| formula | symmetry | system | theory | remark | result |
|---|---|---|---|---|---|
| MnAlInB₂F₁₁ | P222₁ | - | ML-r²SCAN+U | - | vibrational Helmholtz energy A_vib at 200 K 52.5 meV per atom |
| AgMgBO3 | C2/c | - | ML-DD-r²SCANH | - | difference between the lowest direct and fundamental band gaps (E_dir − Eg) in DD-r2SCANH 0.406 eV |
| BP₂F₅ | Immm | - | ML-r²SCAN+rVV10 shifted to the HSE06 gap | - | index of refraction at 589 nm 1.70 |
| Ba₂AgCe₃Al₄ | P4̄m2 | - | ML-r²SCAN | - | ρλ figure of merit along the worst transport axis 101 ×10⁻¹⁶ Ω m² |
| LaTiZn₃ | P6₃/mmc | - | ML-r²SCAN | - | L* 79.5 |
| Fe2BaGeO4 | P63cm | - | ML-r²SCAN | - | vt 2.08 km/s |
| Co₂TaGa | I4/mmm | - | ML-r²SCAN | - | imaginary dielectric function ε2 (interband only) at 1.25 eV 17.0 |
| Ba₄Sr₆Ce₅S₂₀ | Pmn2₁ | - | ML-HSE06 | - | predicted direct gap Eg^dir 1.90 eV |
| Se₂ZrTiO₆ | Pca2₁ | - | ML-r²SCAN | - | bulk modulus 48 GPa |
| amorphous Ta–Fe–Hf–Nb (45 at.% Ta, 21 at.% Fe, 21 at.% Hf and 13 at.% Nb) | - | - | ML-r²SCAN | a learned potential made the glass | mean bond length ⟨d⟩ 2.944 angstrom |
| Zr₈GaSb₂ | P3̄1c | - | ML-r²SCAN | - | ρλ product along the best axis 20.8 ×10⁻¹⁶ Ω m² |
| LaMnCoGe2 | I-4m2 | - | ML-r²SCAN | - | spin polarization of the current 48 % |
| TlYTe₂ | R3̄m | at 300 K | ML-r²SCAN+rVV10 | - | heat-capacity-weighted anharmonic phonon linewidth as a percentage of frequency 2.93 |
| SrBr₂(001) on Cu₂ZnGeSe₄(001) | - | - | ML-r²SCAN+rVV10 | - | shortest distance across the interface 2.51 angstrom |
| Mo₂Sc₂C₃ | C2/m | - | ML-r²SCAN | - | vt 4.44 km/s |
| RhTiMnIn | P4mm | - | ML-r²SCAN | - | longitudinal sound velocity 4.78 km/s |
| Ba₂PdIrGa₆ | R3̄m | - | ML-r²SCAN | - | ratio of absorption cross-section to particle volume for a small sphere suspended in water at wavelengths of 700 to 1350 nm 5.22 μm²/μm³ |
| LiCe4O5 | Amm2 | - | ML-r²SCAN | - | ρλ figure of merit along the worst transport axis 82 ×10⁻¹⁶ Ω m² |
| C₂H₈AgFN₂O₄ | P2₁/c | - | ML-r²SCAN + SOC | - | valence-band spin splitting Δv 0.00 meV |
| BaSrMg₂Si₂ | P4mm | - | ML-r²SCAN | - | smallest principal Drude plasma energy ħω_p 0.72 eV |
| B₇C | P4̄3m | - | ML-r²SCAN | - | elastic anisotropy (universal index) 0.257 |
| CsHoO2 | P63/mmc | - | ML-r²SCAN | - | density 7.61 g/cm³ |
| amorphous Ga32Al11Se27Te30 | - | - | ML-r²SCAN+rVV10 | a learned potential made the glass | average coordination number Z 3.3 |
| YH₂Br | R3̄m | - | ML-r²SCAN + SOC | - | Eg (r2SCAN+SOC) 1.91 eV |
| Na₂Sm₃Ga₂₄Cu₁₂Sn₂ | P4mm | - | ML-r²SCAN | - | Young's modulus 97 GPa |
| Se₄I₇Cl | P3m1 | - | ML-r²SCAN+rVV10 shifted to the HSE06 gap | - | Δn (long-wavelength limit) 0.54 |
| Zn₂SrFe₂O₆ | I4/mmm | - | ML-r²SCAN+U | - | E(lowest non-FM order) − E(FM) -192 meV per magnetic atom |
| RhGa₂ | C2/m | - | ML-r²SCAN | - | ΔHf (incl. SOC) -0.52 eV atom⁻¹ |
| CuGaTeS | I2₁2₁2₁ | - | ML-r²SCAN + SOC | - | valence-band spin-splitting constant 0.1787 eV Å |
| HfAl | Cmcm | - | ML-PBEsol | - | Young's modulus 191 GPa |
| Sr2PtIr6 | P-3m1 | - | ML-r²SCAN | - | imaginary dielectric function ε2 (interband only) at 1 eV 52.2 |
| Cu3MgFe8O16 | Pmna | - | ML-r²SCAN | - | maximum magnetic moment on an individual atom 3.87 μB |